Estimated by a model fitted to DFT

| Formula | Space group | Case | Theory | Remark | Result |
|---|---|---|---|---|---|
| tetragonal ZrO2 | - | diffusion of the As_O-Va_O complex, q=+1 | ML-estimated HSE06 | - | migration barrier 2.23 eV |
| h-BN | P63/mmc | In on B's site next to interstitial F | ML-HSE06 | - | binding energy (positive if they attract) (In_B(0) + F_i(0) → In_B–F_i(0)) 1.74 eV |
| m-HfO2 | - | complex formed by oxygen-site fluorine and an interstitial iron atom | estimated HSE06 | - | binding energy (positive if they attract) (F_O(-1) + Fe_i(-2) → F_O–Fe_i(-3)) 0.85 eV |
| monoclinic Ga2O3 | - | complex formed by gallium-site barium and gallium-site tantalum | ML-predicted HSE06 | shallow levels aren't counted | transition level above valence band (+1/0) 3.82 eV |
| corundum Al2O3 | - | diffusion of interstitial antimony, q=+1 | ML-estimated r2SCAN | - | migration barrier 2.19 eV |
| zincblende CdTe | - | diffusion of the W_Cd-Va_Cd complex, q=-2 | ML-predicted r2SCAN | - | migration barrier 1.65 eV |
| wurtzite GaN | - | complex formed by gallium-site tungsten and gallium-site yttrium | ML-predicted HSE06 | shallow levels aren't counted | transition level below conduction band (+3/+2) 1.98 eV |
| w-AlN | - | complex formed by nitrogen-site bromine and aluminum-site zinc | ML-predicted HSE06 | shallow levels aren't counted | transition level above valence band (+1/-1) 4.85 eV |
| A-La2O3 | - | complex formed by lanthanum-site zirconium and an interstitial hydrogen atom | surrogate HSE06 | - | binding energy (positive if they attract) (Fermi level at the conduction band's bottom) 0.03 eV |
| zircon (ZrSiO4) | - | complex formed by oxygen-site fluorine and an interstitial chromium atom | ML-estimated HSE06 | - | binding energy (positive if they attract) (F_O(+1) + Cr_i(+2) → F_O–Cr_i(+3)) -0.64 eV |
| zincblende BAs | - | diffusion of interstitial iodine, q=+3 | ML-predicted r2SCAN | - | migration barrier 2.5 eV |
| 4H-SiC | - | complex formed by silicon-site germanium and an interstitial hydrogen atom | estimated HSE06 | - | binding energy (positive if they attract) (Ge_Si(0) + H_i(-1) → Ge_Si–H_i(-1)) -0.02 eV |
| ordered Hf0.5Zr0.5O2 | #7 | complex formed by hafnium-site zinc and an interstitial sodium atom, an ordered alloy | estimated HSE06 | - | binding energy (positive if they attract) (Zn_Hf(0) + Na_i(+1) → Zn_Hf–Na_i(+1)) 0.75 eV |
| cubic ZnS | - | complex formed by zinc-site hafnium and zinc-site silicon | ML-HSE06 | shallow levels aren't counted | transition level above valence band (+4/+2) 1.43 eV |
| zinc-blende InP | F-43m | Y on In's site next to a vacancy of In | ML-estimated HSE06 | shallow levels aren't counted | transition level above valence band (-1/-2) 0.71 eV |
| cubic diamond (C) | - | complex formed by a substitutional calcium dopant and a substitutional palladium dopant | ML-HSE06 | - | binding energy (positive if they attract) (Ca_C(0) + Pd_C(0) → Ca_C–Pd_C(0)) 6.16 eV |